Estimates, from a fitted model

compound | ML-estimated enthalpy of formation from the elements [eV/at.]
Al6 I32 In1 Na11 is -1.07
Ag1 Bi5 S8 is -0.32
FeMo7 is 0.03
HfW is -0.06
Au3 Ga1 is -0.12
H7 I1 O7 [Pbca] is -0.71
Eu0.69La0.31Ni3 is -0.27
Sn0.74Ge0.26Te is -0.30
Ce2Y3As5 is -1.65
MoN0.9016Al0.0784 is -0.48
NaK3 is 0.01
Co(CsO)2 is -1.39
Ag4 K2 Te3 is -0.52
O3 Pb1 is -0.61
Ce1 Mg2 is -0.12
Ga0.01Al0.99CoO2.985 is -2.36
Br1 Tb1 Te1 is -1.82
Cl10 Co3 Tc1 is -1.00
Tl(AgTe)2 is -0.16
Ir2 N3 [Ia-3] is 0.24
Ca1 Ge2 Mg1 O6 is -2.60
B15 Ca1 Gd2 O30 Tl7 is -2.47
Pd3 Rh1 is 0.04
Na0.98K0.02HF2 is -2.39
MnH7C9I2 [P-1] is 0.04
Cu1 H3 O5 P1 is -1.55
Cu0.18Au0.42In0.24Sn0.16 [P63/mmc] is -0.15
C1 O5 Y2 is -3.18
Al1 Au2 is -0.34
Fe1 H3 Se3 is -0.20
CaCeO3 is -3.56
In1 Li3 N2 is -0.49